Machine-learning estimates for known or invented materials (not simulated directly):

formula & symmetry & functional & remark & result \\
\hline
non-crystalline Ti0.59Zr0.41O1.714N0.19 & - & ML-r2SCAN with HSE06's shift & a learned potential made the glass; this method failed a lab check & predicted E_Tauc 3.65 eV \\
Au alloyed with Be (T = 650 K) & - & ML-r2SCAN & - & grain-boundary segregation free energy ΔG_seg -0.52 eV \\
Sn2BiSbO5 & P-3m1 & ML-r2SCAN & - & plasma frequency ωp 2.49 eV \\
amorphous Ba54Al28Ti18 oxide & - & ML-r2SCAN+rVV10 & a learned potential made the glass & formation energy -3.24 eV/atom \\